These calculated values have been blurred a little, so none is exact

With approximate hybrid DFT (HSE06), we obtain for the Mn-F pair (Mn_Ga–F_i) in wurtzite gallium(III) nitride in P6_3mc (remark: Mn_Ga–F_i can rearrange into a lower defect; F_i can rearrange into a lower defect) a binding energy (energy released on pairing) for Mn_Ga^{+} + F_i^{-} ⇌ (Mn_Ga–F_i)^{0} of 0.86 eV. Calculations on the C-Ga pair (C_O–Ga_Zr) in monoclinic zirconium oxide with approximate hybrid DFT (HSE06) yield a charge-state transition level (2+/+) referenced to the VBM of 2.97 eV. Calculations on Al on Hf's site next to Ti on Hf's site in monoclinic HfO2 in P21/c with approximate hybrid DFT (HSE06) (remark: the host may rearrange around Al_Hf–Ti_Hf(+1)) yield a charge-state transition level (+/0) referenced to the VBM of 0.46 eV. With approximate hybrid DFT (HSE06), we obtain for As on Si's site next to C on Si's site in diamond cubic Si in Fd-3m a binding energy (energy released on pairing) for As_Si^{+} + C_Si^{0} ⇌ (As_Si–C_Si)^{+} of -0.51 eV. With approximate hybrid DFT (HSE06), we obtain for the F-P pair (F_O–P_Ge) in alpha-quartz germanium oxide in P3_121 a binding energy (energy released on pairing) for EF = Ev + Eg/2 of -0.47 eV. Calculations on the Ge-Mg pair (Ge_Si–Mg_Si) in β-trisilicon tetranitride with approximate hybrid DFT (HSE06) yield a binding energy (energy released on pairing) for neutral pair from neutral constituents of 0.11 eV. With approximate hybrid DFT (HSE06), we obtain for migration of the Pt interstitial in orthorhombic yttrium trifluoride in Pnma (2+ charge state) a migration energy (Em) parallel to [0 1 0] of 0.96 eV. Calculations on the La-Y pair (La_Zr–Y_Zr) in ZrSiO4 (zirconium orthosilicate) in I4_1/amd with approximate hybrid DFT (HSE06) yield a charge-state transition level (-/2-) referenced to the VBM of 0.72 eV. With approximate hybrid DFT (HSE06), we obtain for the Al-N pair (Al_Si–N_O) in HfSiO4 (hafnium orthosilicate) in I4_1/amd (remark: the host may rearrange around Al_Si–N_O(+2)) a charge-state transition level (3+/2+) referenced to the VBM of 1.75 eV. Calculations on C on O's site next to a vacancy of O in alpha-Al2O3 in R-3c with approximate hybrid DFT (HSE06) (remark: the host may rearrange around C_O–v_O(-3); a lower state of C_O–v_O(-3) may be missing) yield a binding energy (energy released on pairing) for C_O^{2-} + Va_O^{-} ⇌ (C_O–Va_O)^{3-} of 0.09 eV. Calculations on N on O's site next to P on Si's site in alpha-quartz SiO2 in P3221 with approximate hybrid DFT (HSE06) yield a binding energy (energy released on pairing) for EF = Ev + Eg/2 of 2.32 eV. With approximate hybrid DFT (HSE06), we obtain for F on O's site next to a vacancy of O in cubic Sc2O3 in Ia-3 a binding energy (energy released on pairing) for F_O^{+} + Va_O^{+} ⇌ (F_O–Va_O)^{2+} of -0.45 eV.